<!-- Bi0.75P0.25 ML-estimated elastic constant c44: 13.8 gigapascals -->